Estimates, from a fitted model

For each compound: ML-estimated heat conductivity [W/(m K)]; ML-estimated average atomic volume [Å³]; ML-estimated shear modulus [GPa]; ML-estimated formation enthalpy [eV atom⁻¹]
Cd7H12Cl2: 1.35 14.07 11.9 -0.09
Nb₄Si₀.₂Ge₀.₈Te₄: 1.03 24.6 32.4 -0.54
CuCr₀.₉Ge₁.₁S₄: 1.20 18.20 34.7 -0.60
ZrMgSb: 14.3 22.5 43.8 -0.67
Bi₀.₉₆As₀.₀₄: 8.4 34.3 12.8 0.01
LaSbF₈: 1.45 15.56 19.6 -3.15
CeCu₄P₁₂: 4.94 16.90 57 -0.39
PdPNi₃: 14.2 11.70 64 -0.41